Neural-network predictions for materials that may not exist.

* SrCa₅Mg₂Cu₂H₁₈ (space group P3̄m1, trigonal): ML-r2SCAN shear modulus 37.9 GPa